Machine-learning estimates, not calculations

compound, method, remark, result
tetragonal CoPt(100) grown on monoclinic TaSb2(10-1), surrogate r2SCAN+rVV10, -, ideal work of separation (W_sep) 3 J/m2
pyrochlore Bi2Ru2O7(110) grown on cubic BeSe(110), surrogate r2SCAN+rVV10, this method failed a lab check: work of separation, ideal work of separation (W_sep) 1.7 J/m2
tetragonal Hf3Te2(001) grown on tetragonal AlGaAs2(112) [zincblende (110)], surrogate r2SCAN+rVV10, this method failed a lab check: work of separation, ideal work of separation (W_sep) 0.28 J/m2
tetragonal Fe2B(101) grown on tetragonal Hf2Ge(211), surrogate r2SCAN+rVV10, -, ideal work of separation (W_sep) 3.67 J/m2
C2/m CuAl(11-2) on P-4m2 CdZnTe2(112) [zincblende (110)], surrogate r2SCAN+rVV10, this method failed a lab check: work of separation, ideal work of separation (W_sep) 1 J/m2
perovskite LaLuO3(100) grown on orthorhombic CaZrO3(100), surrogate r2SCAN+rVV10, -, ideal work of separation (W_sep) 2.99 J/m2
Pm-3m TiRu(110) on R-3m RbLaS2(10-11), surrogate r2SCAN+rVV10, this method failed a lab check: work of separation, ideal work of separation (W_sep) 1.4 J/m2
P4/nmm ZrSiS(001) on P63/mmc LiNbO2(0001), surrogate r2SCAN+rVV10, this method failed a lab check: work of separation, ideal work of separation (W_sep) 0.79 J/m2
tetragonal WSi2(001) grown on cubic BaF2(111), surrogate r2SCAN+rVV10, this method failed a lab check: work of separation, ideal work of separation (W_sep) 0.75 J/m2
Pm-3m Ni3Si(110) on P4/mbm Nb3B2(100), surrogate r2SCAN+rVV10, -, ideal work of separation (W_sep) 4.83 J/m2
tetragonal CuAl2(211) grown on bcc Nb(110), surrogate r2SCAN+rVV10, -, ideal work of separation (W_sep) 3.73 J/m2
cubic TaIr3(100) grown on monoclinic TaAs2(20-1), surrogate r2SCAN+rVV10, -, ideal work of separation (W_sep) 3.67 J/m2
hcp Er(0001) grown on hexagonal Ta3AlC2(0001), surrogate r2SCAN+rVV10, -, ideal work of separation (W_sep) 3.76 J/m2
Na(110)/SiC(110) (zinc blende type) stack, surrogate r2SCAN+rVV10, this method failed its lab check, separation work 1.17 J/m2
I-42m Cu2CdGeTe4(001) on F-43m ZnTe(100), surrogate r2SCAN+rVV10, -, ideal work of separation (W_sep) 0.71 J/m2
B2 VTc(111) grown on hexagonal Ho(10-10), surrogate r2SCAN+rVV10, -, ideal work of separation (W_sep) 3.87 J/m2
cubic TiC(100) grown on orthorhombic IrSi(010), surrogate r2SCAN+rVV10, -, ideal work of separation (W_sep) 2.63 J/m2
Pnma PtGe(001) on Pnma CoB(001), surrogate r2SCAN+rVV10, -, ideal work of separation (W_sep) 3.25 J/m2
orthorhombic Ba2ZnAs2(010) grown on tetragonal Sr4As2O(001), surrogate r2SCAN+rVV10, -, ideal work of separation (W_sep) 1.08 J/m2
P-421c Pd4S(001) on I4/mcm Zr2Si(101), surrogate r2SCAN+rVV10, -, ideal work of separation (W_sep) 4.66 J/m2
A15 Nb3Te(111) grown on fcc Cu(100), surrogate r2SCAN+rVV10, -, ideal work of separation (W_sep) 3.22 J/m2
cubic Ir(100) grown on tetragonal Ir3Si(001), surrogate r2SCAN+rVV10, -, ideal work of separation (W_sep) 6.25 J/m2
hexagonal MoN(10-10) grown on D03 Fe3Si(100), surrogate r2SCAN+rVV10, -, ideal work of separation (W_sep) 4.64 J/m2
body-centered tetragonal In(001) grown on tetragonal SrAu2O4(110), surrogate r2SCAN+rVV10, this method failed a lab check: work of separation, ideal work of separation (W_sep) 2.76 J/m2